Wherever a method is named below, the value is a machine-learned estimate of what it would give, not a calculation or measurement. Some random noise has been added.

As for a single N interstitial next to the Sc-on-Ge substitution in SiGe (F-43m), the neutral binding energy (referenced to the two isolated neutral defects, positive if pairing is favoured) with ML-HSE06 comes out at 2.54 eV.
For W(110) on Sc2O3(110) (bixbyite structure) with an amount of N equivalent to 2/3 ML between them (remark: this method failed a lab check: a work of adhesion's change between two substrates), the relaxed interfacial work of separation at the ML-r2SCAN+rVV10 level of theory is 1.65 J/m2.
For a pair of adjacent defects in bixbyite Y2O3 comprising a single Na interstitial and a single Se atom replacing O, the ML-HSE06 binding energy (cost of moving the two defects far apart, all species neutral) is 0.3 eV.
In this work, the defect-pair binding energy (all species neutral, positive for attraction) for the nearest-neighbour configuration of Cr on the W sublattice and S occupying one Se site in monolayer WSe2 at the ML-HSE06 level is 0.5 eV.
System: a pair of adjacent defects in anatase TiO2 comprising the Ru-on-Ti substitution and substitutional F on the O site; functional: ML-HSE06; pairing energy (isolated neutral defects minus neutral pair, positive if bound): 3.2 eV.
Going by ML-HSE06, the neutral complex binding energy for H occupying one O site and the Hf-on-Y substitution side by side in bixbyite Y2O3 should be 2.78 eV.
The short answer is that the ML-r2SCAN dopant segregation energy (positive if the dopant prefers the semiconductor interior to every interface site) for one Li atom in an interstitial position at the boundary between Ge(001) and a film of Mo3Si (A15) (remark: an idealized interface) is -0.4 eV.
The interface segregation energy (referenced to the dopant inside the semiconductor, negative if the best interface site attracts it) obtained with ML-r2SCAN for the Sn-on-Si substitution at an interface site in the K (bcc)/Si(001) stack (remark: an idealized interface) is -1.13 eV.
What does ML-r2SCAN+rVV10 give for the interfacial work of separation of Ta(110) on NaCl(001) (rock salt structure) with 5.8 Cl atoms per square nanometre where the two meet (remark: this method failed a lab check: a work of adhesion's change between two substrates)? 0.2 J/m².
The table lists the ML-HSE06 neutral-state binding energy for the P-on-Si substitution as a nearest neighbour of interstitial O in SiGe (F-43m) as 0.7 eV.
ML-HSE06 pair dissociation energy (energy needed to split the neutral pair into isolated neutral defects) for the Ru interstitial and Fe at an interstitial site in adjacent positions in the SiGe, ordered as zinc blende (the real alloy is random) lattice: about 0.7 eV.
This section concerns the vanadium interstitial held at a vacancy decorated with four Te on adjacent substitutional sites in Si, whose capture energy (drop in energy on adding one neutral interstitial to the neutral cluster) in ML-HSE06 is -0.1 eV.
The relaxed separation work obtained with ML-r2SCAN for an interface holding O at a dose of 3.1e14 cm^-2 between Ta(110) and spinel-type MgAl2O4(001) (remark: not checked against measurements) is 0.40 J/m².
Note on the interface between Pb(111) and molybdenum disilicide-type MoSi2(001) containing an amount of F equivalent to 2/3 ML (remark: this method has passed no lab check, and failed one on pairs that react): work of adhesion (energy per area to part the interface into relaxed surfaces, leaving the impurity where the energy is lower) with ML-r2SCAN+rVV10 is 0.7 J/m².
With exchange and correlation described by ML-r2SCAN, the relaxed interfacial work of separation for the Ag(001)/TiN(110) (rock salt structure) stack with 11.9 C atoms per square nanometre between the layers (remark: not checked against measurements) is 1.39 J/m².
The neutral-pair binding energy (positive when the pair is more stable than its separate neutral parts) obtained with ML-HSE06 for the product of Pd at an interstitial site falling into a vacancy on the P sublattice in InP (F-43m) is 2.3 eV.
